Machine-learning estimates, not calculations

{"compound": "ZrCl2(0001)/ZrOS(100) interface", "method": "surrogate r2SCAN+rVV10", "work of separation [J/m²]": 0.29}
{"compound": "Ti2AlN(0001)/K2PdCl4(100) interface", "method": "surrogate r2SCAN+rVV10", "remark": "this method failed a lab check: work of separation", "work of separation [J/m²]": 2.45}